compound & functional & interfacial energy [J/m²] \\
\hline
ScNi on top of GaP (110) & ML-DFT (r2SCAN) & -0.93 \\
NbCrN on top of AlN (000$\bar{1}$) & ML-DFT (r2SCAN) & 0.89 \\
RuO$_{2}$ on top of Ga$_{2}$AsSb (001) & ML-DFT (r2SCAN) & -1.81 \\
HfGa$_{3}$ on top of N-terminated diamond (001) & ML-DFT (r2SCAN) & 2.51 \\
Sb on F-terminated diamond(001) & ML-DFT (r2SCAN) & -3.24 \\
Ti$_{3}$Au on top of ZnO (10$\bar{1}$0) & ML-DFT (r2SCAN) & -2.93 \\
NiSi$_{2}$ on top of SiGe (110) & ML-DFT (r2SCAN) & 0.92 \\
Sc$_{5}$Sn$_{3}$ on top of c-BN (110) & ML-DFT (r2SCAN) & 2.25 \\
La$_{2}$Sb on top of AlGaAs$_{2}$ (110) & ML-DFT (r2SCAN) & -0.98 \\
NbCr$_{2}$ on top of InAlP$_{2}$ (110) & ML-DFT (r2SCAN) & 0.52 \\
ScPt on top of In$_{2}$AsP (001) & ML-DFT (r2SCAN) & 0.19 \\
MoB on top of AlAs (110) & ML-DFT (r2SCAN) & 1.94 \\
ScNi on 3C-SiC(001) & ML-DFT (r2SCAN) & 1.14 \\
NbSi$_{2}$ on top of Ga$_{2}$AsSb (001) & ML-DFT (r2SCAN) & 1.46 \\
MnAs on ZnO(0001) & ML-DFT (r2SCAN) & 1.88 \\
ScRe$_{2}$ on top of Si (110), with interfacial C & ML-DFT (r2SCAN) & 0.26 \\
ZrN on AlGaAs2(110) & ML-DFT (r2SCAN) & 1.54 \\
NiP$_{3}$ on top of AlN (0001) & ML-DFT (r2SCAN) & 2.02 \\
NiAs$_{2}$ on top of β-Ga$_{2}$O$_{3}$ (100) & ML-DFT (r2SCAN) & 1.67 \\
VP$_{4}$ on top of CdSe (000$\bar{1}$) & ML-DFT (r2SCAN) & 0.98 \\
VPd$_{2}$ on top of Ge (110) & ML-DFT (r2SCAN) & -0.06 \\
Re on top of CdZnTe$_{2}$ (110) & ML-DFT (r2SCAN) & 1.72 \\
WGe$_{2}$ on top of InP (001) & ML-DFT (r2SCAN) & 1.20 \\
SnP$_{3}$ on top of diamond (111) & ML-DFT (r2SCAN) & 3.08 \\
VCoSi on top of InAs (001) & ML-DFT (r2SCAN) & 1.66 \\
GdB$_{2}$ on top of AlGaAs$_{2}$ (110) & ML-DFT (r2SCAN) & 0.25 \\
YNi$_{5}$ on top of Ga$_{2}$AsSb (001) & ML-DFT (r2SCAN) & -0.02 \\
YRh on top of ZnO (000$\bar{1}$) & ML-DFT (r2SCAN) & -2.78 \\
WIr on GaAs(110) & ML-DFT (r2SCAN) & 1.31 \\
Pt3Te4 on Ge(111) & ML-DFT (r2SCAN) & 0.22 \\
V$_{3}$Rh on top of In$_{2}$AsP (110) & ML-DFT (r2SCAN) & 0.74 \\
TaB on top of InAs (001) & ML-DFT (r2SCAN) & 1.87 \\